{"compound": "cubic SnP₂O₇", "space_group": "Pa-3", "method": "ML-hybrid DFT (HSE06)", "optical permittivity ε_opt": 2.48}
{"compound": "junction between In₀.₁₂₅Al₀.₁₈₇₅Ga₀.₆₈₇₅P and AlAs₁₋ₓPₓ (x = 0.3125) on a (001) GaAs₀.₆P₀.₄ substrate", "method": "ML-HSE06+SOC", "remark": "this method failed a lab check", "conduction band step from In₀.₁₂₅Al₀.₁₈₇₅Ga₀.₆₈₇₅P to AlAs₀.₆₈₇₅P₀.₃₁₂₅ [eV]": -0.23}
{"compound": "Hg0.375Zn0.625Te/Cd0.5625Mg0.4375S0.25Se0.75 on ZnTe(001)", "method": "ML-HSE06+SOC", "remark": "this method failed a lab check", "conduction band step from Hg₀.₃₇₅Zn₀.₆₂₅Te to Cd₀.₅₆₂₅Mg₀.₄₃₇₅S₀.₂₅Se₀.₇₅ [eV]": -0.12}
{"compound": "Ca₃Hg₃Sb₄", "space_group": "I-43d", "method": "ML-G0W0 with spin-orbit coupling", "predicted energy band gap [eV]": 0.62}